ML estimates for possibly hypothetical materials:

[ML-r2SCAN] SrMnOS (Cmc2_1, orthorhombic), for T = 300 K: lattice thermal conductivity κ_l in the c direction = 4.3 W/(m·K)
[ML-HSE06] hexagonal gadolinium indate: birefringence = 0.016
[ML-r2SCAN with HSE06's shift] glassy Al0.59Y0.41O1.5 (remark: a learned potential made the glass; this method failed a lab check): refractive index (633 nm) = 1.810
[ML-r2SCAN+rVV10] glassy Si70S24In6 (remark: a learned potential made the glass): mean coordination number = 3.8